Machine-learning estimates, not calculations

| crystal | system | method | remark | result |
|---|---|---|---|---|
| baddeleyite-type HfO2 | complex formed by a Mg substitutional on Hf and vanadium in an interstitial position | ML-predicted DFT-HSE06 | - | binding energy of the complex for neutral defects (positive means attraction) 6.48 eV |
| α-Al2O3 | complex formed by a Ba substitutional on Al and a Sr substitutional on Al (Ba_Al–Sr_Al) | ML-DFT-HSE06 | shallow levels aren't counted | ε(2+/+) − Ev 0.68 eV |